Neither calculated nor measured, every value below is a machine-learned model's estimate of what the named method would find. Some random noise has been added.

Property: interfacial segregation energy (energy at the preferred interface site, taking the semiconductor interior as zero); system: an interstitial Nb atom sitting between the PdGe film and the Si(111) surface (remark: an idealized interface); ML-r2SCAN value: -1.7 eV.
Modelling a complex of a single Co interstitial and the O vacancy at nearest-neighbour separation in Si2N2O (remark: all defects neutral) with ML-HSE06, one finds that the pair binding energy is 3.44 eV.
Within ML-HSE06, the pair binding energy (neutral charge states, negative if unbound) for one Ti atom in place of a host Si atom immediately neighbouring an extra Au atom between lattice sites in silicon comes to 3.3 eV.
For reference, the ML-HSE06 complex binding energy (sum of the two neutral formation energies minus that of the neutral pair) for one Sc atom in place of a host Ge atom adjacent to one Zn atom in place of a host Si atom in SiGe is 1.7 eV.
The ML-r2SCAN+rVV10 prediction for the work of separation (relaxed, with the impurity staying on whichever surface gives the lower energy) of Co(0001) in contact with Ti-ended Mn5Si3-type Ti5Si3(0001) across an interface containing an amount of N equivalent to 1/4 ML (remark: this method has passed no lab check, and failed one on pairs that react) is 3.0 J/m².
ML-r2SCAN puts the bulk-to-interface segregation energy for an interface between WC (WC type) and Si(111) containing substitutional Ge on the Si site (remark: an idealized interface) at about 0.2 eV.
Q: What is the ML-HSE06 pair binding strength (energy by which the neutral pair lies below its separate neutral constituents) for a single B interstitial next to the W interstitial in Ge (Fd-3m)? A: 2.1 eV.
ML-HSE06 interstitial trapping energy (energy before capture minus energy after, neutral charge states throughout) for one vanadium atom in an interstitial position trapped by a cluster of four Mg substituted next to a vacancy in Ge (Fd-3m): about 2.3 eV.
This section concerns As on the Ce sublattice and a single Nb interstitial on neighbouring sites in fluorite CeO2, whose neutral-state binding energy in ML-HSE06 is 2.5 eV.
For Cr(110) on anti-CdI2-type Ta2C(0001) with 12.0 atoms/nm² of Zr trapped beneath the film (remark: not checked against measurements), the relaxed film-substrate work of separation expected from ML-r2SCAN is 4.2 J/m2.
When the O interstitial adjacent to a substitutional H atom in Ge is treated with ML-HSE06, the pair binding energy (energy of the isolated neutral defects minus that of the neutral pair) is 1.3 eV.
Modelling the complex formed when one W atom in an interstitial position joins a single S4V defect in Ge with ML-HSE06, one finds that the attachment energy (one extra neutral interstitial joining a neutral cluster, positive if bound) is 2.1 eV.
Applied to Ni(111)/Ga2O3(0001) (corundum structure) with N at a dose of 3.1e14 cm^-2 between film and substrate (remark: not checked against measurements), ML-r2SCAN gives the relaxed work of separation (cost per unit area of detaching the film, with the impurity on the more favourable face) as 0.56 J/m2.
Property: interfacial work of separation (both surfaces relaxed, impurity retained by the one that binds it more strongly); system: the TiN(001)/quartz-type SiO2(0001) stack with 1.3e15 atoms/cm² of P between the layers (remark: not checked against measurements); ML-r2SCAN value: about 0.0 J/m2.
